Output of a DFT surrogate for possibly hypothetical materials (not calculations)

crystal; space group; case; method; remark; result
CuSn2InS4; No. 121; Cu-site vacancy (VCu); ML-r2SCAN with HSE06 band edges; further charges may be stable; transition level above valence band (0/-1) 0.00 eV
hexagonal InN(11-20) on tetragonal CuGaS2(101); -; -; ML-r2SCAN+rVV10; this method failed a lab check; work of separation 1.06 J/m²
amorphous Ti0.6B0.4O1.31N0.33 on 4H-SiC; -; -; ML-r2SCAN with hybrid band edges; "a learned potential made the glass; this method failed a lab check"; electron barrier -0.20 eV
a-Se-Ge-Te (39 at.% Ge and 14 at.% Te, balance Se); -; -; ML-r2SCAN+rVV10; a learned potential made the glass; Young's modulus 21.6 GPa
HfZnPt2; P4/mmm; -; ML-DFT-r2SCAN; -; shear modulus 70 GPa
a-HfO2/crystalline V3Zr interface; -; -; ML-DFT-r2SCAN; "a learned potential made the glass; this method failed a lab check"; effective work function 3.59 eV
a-Ta0.6Zr0.4O2.3/4H-SiC heterojunction; -; -; ML-r2SCAN with hybrid band edges; "a learned potential made the glass; this method failed a lab check"; electron barrier 0.33 eV
TlMo on amorphous Al2O3; -; -; ML-DFT-r2SCAN; "a learned potential made the glass; this method failed a lab check"; effective work function 3.94 eV
CuMn2AlTe4; No. 121; -; ML-DFT-r2SCAN; -; electronic permittivity by r2SCAN 7.51
NaCrNi2; R-3m; -; ML-DFT-r2SCAN; -; plasma frequency 3.28 eV
Zr3Au on InGaP2(110); -; -; ML-DFT-r2SCAN; -; interface energy -0.98 J/m²
β-Ga2O3/β-Al1.5In0.5O3 heterojunction on a (010) β-In0.25Ga1.75O3 substrate; -; -; an ML model of a dielectric-dependent hybrid+SOC; this method failed a lab check; electron barrier from the first layer into the second 0.86 eV
amorphous SiO2/HfO2 stack with an oxide layer whose cations are 75% terbium and 25% tungsten; -; -; ML-DFT-r2SCAN; "a learned potential made the glass; this method failed a lab check; the HfO2 is largely crystalline"; threshold shift -0.287 V
C14H12ClNO3S; P-1; -; ML-r2SCAN+rVV10 and HSE06; -; electronic permittivity 2.95
InAs0.75P0.25/In0.6875Al0.3125As0.75Sb0.25 heterojunction on a (001) InAs substrate; -; -; ML-HSE06+SOC; this method failed a lab check; electron barrier from the first layer into the second 0.34 eV
amorphous SiO2/HfO2 with an oxide layer of 75% Yb and 25% Ce; -; -; ML-DFT-r2SCAN; "a learned potential made the glass; this method failed a lab check; the HfO2 is largely crystalline"; threshold shift -0.298 V
AlGeAsO6; No. 149; -; ML-r2SCAN+rVV10, averaged at 300 K; -; mean hole mass 2.39 mₑ
C9H21AuBr5N; Cc; -; ML-DFT-HSE06; -; predicted band gap 1.99 eV
SiAs4Se2S2; No. 164; -; ML-DFT-r2SCAN; -; bulk modulus 26.9 GPa
a-P-W-O (cation ratio P:W = 91:9); -; -; ML-r2SCAN+rVV10; a learned potential made the glass; Young's modulus 53 GPa
Li4SnO4; Cmcm; (001) surface; ML-r2SCAN+rVV10; -; surface energy 0.90 J/m2
Na3TaCdS6; No. 215; Tm at the Na position (TmNa), growth conditions giving the lowest defect formation energy; ML-r2SCAN with HSE06 band edges; further charges may be stable; formation energy with Fermi level in mid gap 1.99 eV
Zn2Sb; No. 129; pair of Zn_Sb and Sb_Zn antisite defects, charge: 0; ML-DFT-r2SCAN; -; energy to exchange two nearby atoms 1.12 eV
amorphous tungsten zirconium bismuth oxide (W0.38Zr0.37Bi0.25O2.255); -; -; ML-r2SCAN+rVV10; a learned potential made the glass; Young's modulus 59 GPa
CdMoN2; No. 194; (11-22) surface plane; ML-DFT-r2SCAN; -; surface energy 1.30 J/m2
Li4Mg2CeZr3N8; No. 166; neutral N-site vacancy (VN), nitrogen-rich environment; ML-DFT-r2SCAN; -; defect formation energy 3.15 eV
In2BeSiSe4; No. 121; Si-on-Be antisite (SiBe); ML-DFT-HSE06; further charges may be stable; transition level above valence band (0/-1) 0.74 eV
Pa2U2C3; No. 12; neutral C-site vacancy (VC), carbon-rich environment; ML-DFT-r2SCAN; -; defect formation energy 2.23 eV
TlPbWO4; No. 12; -; ML-DFT-PBEsol; without LO-TO splitting; top optical phonon 850 cm-1
a-HfO2/crystalline Zr3AlC4 interface, with 2 O/nm² at the interface; -; -; ML-DFT-r2SCAN; "a learned potential made the glass; this method failed a lab check"; effective work function 3.44 eV
amorphous W53Al23Co21P3; -; -; ML-DFT-r2SCAN; a learned potential made the glass; density 13.49 g/cm³
melilite-type Ba2MgGe2O7; -; pair of Mg_Ge and Ge_Mg antisite defects, charge: 0; ML-DFT-r2SCAN; -; energy to exchange two nearby atoms 2.15 eV